compound, symmetry, case, method, E_f [eV]
Na3LiTe2, P-4m2, "neutral Te vacancy, Te-rich", ML-r²SCAN+rVV10, 4.16